Estimates from a network trained on simulations for real and hypothetical materials (not calculations).

[ML-r2SCAN meta-GGA] ScNbSnS in P6_3mc: hydrostatic bulk modulus = 108 GPa
[ML-r2SCAN+U] orthorhombic bismuth chromite, at 300 K: median v_g (heat carriers) = 2.13 km/s
[ML-r2SCAN meta-GGA] Ni6FeZn in C2/m: imaginary part of the dielectric function at 633 nm = 25.2
[ML-r2SCAN+rVV10 shifted to the HSE06 gap] AcY2Sc2AlO9 in I-4m2: ideal solar cell efficiency for a 0.5 μm thick absorber with direct absorption only = 0.1 %